Estimates from a network trained on simulations for known or invented materials

Ga-Ru-Al compound Ga6Ru2Al [#71]; ML-DFT (r2SCAN); g(E_F) 0.29 per eV per atom
Mn3RhBi8 [C2/m]; ML-r2SCAN+rVV10; g(E_F) 0.42 per eV per atom